Output of a DFT surrogate for known or invented materials

Task: estimate the ML-r2SCAN result for YRh2Ge2 (I4/mmm).
Answer: phonon-limited resistivity at 300 K 24 μΩ cm

Q: What does ML-r2SCAN give for PaMgZn (P-62m)?
A: The phonon-limited resistivity at 300 K is 95 μΩ cm.

Task: estimate the ML-r2SCAN result for MgTe4 (P4/mcc, #124).
Answer: phonon-limited resistivity at 300 K 70 μΩ cm

Q: What does ML-PBEsol + spin-orbit coupling give for Al2InPd2Au (P4/mmm, #123)?
A: The phonon-limited resistivity at 300 K is 10 μΩ cm.